These calculated values have been blurred a little, so none is exact

zircon-type hafnium silicate, Ni_i diffusion, net charge 0 | approximate HSE | migration barrier (along [0 0 1]) 0.04 eV
anatase titanium dioxide, La_i diffusion, triply positive | approximate r²SCAN | migration barrier (within the (0 0 1) plane) 1.07 eV
hexagonal boron nitride, Cl_i diffusion, singly positive | approximate r²SCAN (remark: The lowest form's or the saddle's largest moves, in the smaller cell and then in HSE06, add up to over 0.8 Å, so HSE06's value is less sure) | migration barrier (within the (0 0 1) plane) 0.1 eV
diamond-cubic silicon, Zn_i diffusion, doubly positive | approximate r²SCAN | migration barrier (in all three dimensions) 0.24 eV
4H-silicon carbide, O_i diffusion, net charge 0 | approximate r²SCAN | migration barrier (within the (0 0 1) plane) 2.69 eV
bixbyite scandium oxide, vacancy-mediated Zn diffusion on the Sc sublattice, net charge -4 | approximate r²SCAN (remark: The guest and the vacancy have formal charges of one sign, so they may repel, and be kept together only by the definition) | migration barrier (in all three dimensions) 2.1 eV
orthorhombic yttrium fluoride, Be_i diffusion, doubly positive | approximate r²SCAN | migration barrier (along [0 1 0]) 0.88 eV
zinc-blende cadmium telluride, vacancy-mediated Zn diffusion on the Cd sublattice, doubly negative | approximate r²SCAN | migration barrier (in all three dimensions) 0.92 eV